SrVO3–Ge(100) interface / ML-DFT (r2SCAN) / interfacial energy γ: 0.00 J m⁻²
Ni2Ga3–ZnTe(110) interface / ML-DFT (r2SCAN) / interfacial energy γ: 1.17 J m⁻²
VIr–Si(111) interface, with interfacial As / ML-DFT (r2SCAN) / interfacial energy γ: 0.22 J m⁻²
Pd–AlP(110) interface / ML-DFT (r2SCAN) / interfacial energy γ: -1.72 J m⁻²
ErSi on SiGe(110) / ML-DFT (r2SCAN) / interfacial energy γ: 0.82 J m⁻²
HfMo2–AlGaN2(000-1) interface / ML-DFT (r2SCAN) / interfacial energy γ: -0.52 J m⁻²
PtCoO2–c-BN(110) interface / ML-DFT (r2SCAN) / interfacial energy γ: 0.21 J m⁻²
Pd–GaN(10-10) interface / ML-DFT (r2SCAN) / interfacial energy γ: 1.13 J m⁻²